Machine-learning estimates, not calculations

Within ML-estimated r2SCAN+rVV10, gold(110) grown on tantalum hemicarbide (01-11) is found to have a separation work of 2.94 J/m2.